Q: What does ML-hybrid DFT (HSE06) give for Li2BaNb2O7 in I4/mmm?
A: The high-frequency dielectric constant is 4.45.

Task: estimate the ML-DFT (r2SCAN) result for Hf6Zr2Sb7S3 in Cmcm.
Answer: predicted energy band gap 0.00 eV

Task: estimate the ML-hybrid DFT (HSE06) result for RbKMnCl4 in P21/m.
Answer: high-frequency dielectric constant 2.50

Task: estimate the ML-DFT (r2SCAN) result for the a-SiO2–AlZn interface (remark: a learned potential made the glass; this method failed a lab check).
Answer: metal gate effective work function 4.00 eV